# Machine-learning estimates (not calculations)

At the ML-HSE06+SOC level, the CdMgS (Cd fraction 0.3125)–In0.5Al0.5As0.9375Sb0.0625 heterointerface, strained to GaAs (110) (remark: this method failed a lab check) shows a conduction band offset (second layer relative to the first layer) of -0.10 eV.
According to ML-r²SCAN with hybrid band edges, a-TaGaO4 on a GaN substrate (remark: a learned potential made the glass; this method failed a lab check) has an electron tunneling barrier of 1.58 eV.
According to ML-r²SCAN+rVV10 with HSE06 band edges, monolayer SnS on Zn(10-10) (remark: this method failed a lab check) has a Schottky barrier height for electrons of 0.94 eV.
According to ML-r²SCAN+rVV10, FeCoRhW3S8 (space group P3m1) has a modulus of rigidity of 50 GPa.